| formula | method | remark | W_sep [J m⁻²] |
|---|---|---|---|
| scheelite-type SrZnF4(001) grown on cubic CaO(100) | ML-r2SCAN+rVV10 | this method failed a lab check | 0.82 |
| rhombohedral Ti5Al2C3(0001) grown on face-centered cubic Pt(100), coincidence cell 3 | ML-r2SCAN+rVV10 | this method failed a lab check | 6.63 |
| monoclinic ZrSe3(001) grown on cubic La(111), coincidence cell 2 | ML-r2SCAN+rVV10 | this method failed a lab check | 2.66 |
| antifluorite K2Te(111) grown on cubic Ca3BiN(100), coincidence cell 3 | ML-r2SCAN+rVV10 | this method failed a lab check | 0.51 |
| P-3m1 NiTe2(0001) on P63/mmc InSe(0001) | ML-r2SCAN+rVV10 | this method failed a lab check | 0.28 |
| Pnma LaYO3(100) on P63/mmc NiSb(10-10) | ML-r2SCAN+rVV10 | this method failed a lab check | 0.88 |
| cubic SrF2(111) grown on cubic HfC(100) | ML-r2SCAN+rVV10 | this method failed a lab check | 0.77 |
| tetragonal Sn(100) grown on cuprite Cu2O(110) | ML-r2SCAN+rVV10 | this method failed a lab check | 1.34 |